CaLa₃Y₃N₂O₆ (Fm3̄m) / ML-r2SCAN+rVV10 / optical absorption per unit volume of a small spherical particle in water between 400 and 700 nm: 21.2 μm²/μm³
BaCa₆Y₃MnAl₅ (P3̄m1) / ML-DFT-r2SCAN / optical absorption per unit volume of a small spherical particle in water between 400 and 700 nm: 24.0 μm²/μm³
Sr₂Zn₇Y (P4̄m2) / ML-DFT-r2SCAN / optical absorption per unit volume of a small spherical particle in water between 400 and 700 nm: 26.5 μm²/μm³
Pd₄Pt₉Hg₄Bi₁₀ (Im3̄m) / ML-r2SCAN+rVV10 / optical absorption per unit volume of a small spherical particle in water between 400 and 700 nm: 14.8 μm²/μm³
Sr₇Sb (C2/m) / ML-DFT-r2SCAN / optical absorption per unit volume of a small spherical particle in water between 400 and 700 nm: 40.5 μm²/μm³
Y₅Ni₂Te (I4/mcm) / ML-DFT-r2SCAN / optical absorption per unit volume of a small spherical particle in water between 400 and 700 nm: 20.6 μm²/μm³
Bi₄RhPtS₂ (P2/m) / ML-r2SCAN+rVV10 / optical absorption per unit volume of a small spherical particle in water between 400 and 700 nm: 12.8 μm²/μm³
CsPd₂As₂ (Pnma) / ML-DFT-r2SCAN / optical absorption per unit volume of a small spherical particle in water between 400 and 700 nm: 20.5 μm²/μm³
Li2ZnGe (Cmcm) / ML-DFT-r2SCAN / optical absorption per unit volume of a small spherical particle in water between 400 and 700 nm: 7.30 μm²/μm³
TaIrNi₂ (P4/mmm) / ML-DFT-r2SCAN / optical absorption per unit volume of a small spherical particle in water between 400 and 700 nm: 6.78 μm²/μm³
LaAlCu₆Ni₃ (I4/m) / ML-DFT-r2SCAN / optical absorption per unit volume of a small spherical particle in water between 400 and 700 nm: 17.4 μm²/μm³
La₂MgSb₂ (I4/mmm) / ML-DFT-r2SCAN / optical absorption per unit volume of a small spherical particle in water between 400 and 700 nm: 11.9 μm²/μm³
HfTa₄Nb₅ (P4/mmm) / ML-DFT-r2SCAN / optical absorption per unit volume of a small spherical particle in water between 400 and 700 nm: 17.4 μm²/μm³
MgAl₄Sn₃ (Immm) / ML-DFT-r2SCAN / optical absorption per unit volume of a small spherical particle in water between 400 and 700 nm: 5.67 μm²/μm³
K2InAg5Te3Pd (P-4m2) / ML-DFT-r2SCAN / optical absorption per unit volume of a small spherical particle in water between 400 and 700 nm: 12.1 μm²/μm³
IrPdAuBi (F-43m) / ML-DFT-r2SCAN / optical absorption per unit volume of a small spherical particle in water between 400 and 700 nm: 14.2 μm²/μm³
Ta₅Mn (P4/mmm) / ML-DFT-r2SCAN / optical absorption per unit volume of a small spherical particle in water between 400 and 700 nm: 12.3 μm²/μm³
Pd₈Pt₂Zn (C2/m) / ML-DFT-r2SCAN / optical absorption per unit volume of a small spherical particle in water between 400 and 700 nm: 14.6 μm²/μm³
Ir6Mg5Bi (Cmmm) / ML-DFT-r2SCAN / optical absorption per unit volume of a small spherical particle in water between 400 and 700 nm: 18.5 μm²/μm³
Ca₂Ni₄GeSi₃ (P6₃mc) / ML-DFT-r2SCAN / optical absorption per unit volume of a small spherical particle in water between 400 and 700 nm: 27.1 μm²/μm³
V4NiC2 (Cmcm) / ML-DFT-r2SCAN / optical absorption per unit volume of a small spherical particle in water between 400 and 700 nm: 11.9 μm²/μm³
Pt₃ZnC (Pm3̄m) / ML-DFT-r2SCAN / optical absorption per unit volume of a small spherical particle in water between 400 and 700 nm: 13.8 μm²/μm³
Zr₅UC₅ (C2/m) / ML-DFT-r2SCAN / optical absorption per unit volume of a small spherical particle in water between 400 and 700 nm: 15.5 μm²/μm³
In4Pt (I4/m) / ML-DFT-r2SCAN / optical absorption per unit volume of a small spherical particle in water between 400 and 700 nm: 11.5 μm²/μm³
CuMgCrTe₃ (C2/m) / ML-r2SCAN+rVV10 / optical absorption per unit volume of a small spherical particle in water between 400 and 700 nm: 10.5 μm²/μm³
V₂Sc (Fmmm) / ML-DFT-r2SCAN / optical absorption per unit volume of a small spherical particle in water between 400 and 700 nm: 12.9 μm²/μm³
NiRh2Ir (I4/mmm) / ML-DFT-r2SCAN / optical absorption per unit volume of a small spherical particle in water between 400 and 700 nm: 6.85 μm²/μm³
PdAsBi₆ (R3̄) / ML-r2SCAN+rVV10 / optical absorption per unit volume of a small spherical particle in water between 400 and 700 nm: 10.1 μm²/μm³
Y₆Hf₃Ru₈Pt₃ (C2/c) / ML-DFT-r2SCAN / optical absorption per unit volume of a small spherical particle in water between 400 and 700 nm: 13.2 μm²/μm³
Si₂ZnPt (Fm3̄m) / ML-DFT-r2SCAN / optical absorption per unit volume of a small spherical particle in water between 400 and 700 nm: 14.2 μm²/μm³
Ni₄Ag₃Al (P4/mmm) / ML-DFT-r2SCAN / optical absorption per unit volume of a small spherical particle in water between 400 and 700 nm: 22.0 μm²/μm³
Mg4Pd5Ni4 (R3m) / ML-DFT-r2SCAN / optical absorption per unit volume of a small spherical particle in water between 400 and 700 nm: 19.9 μm²/μm³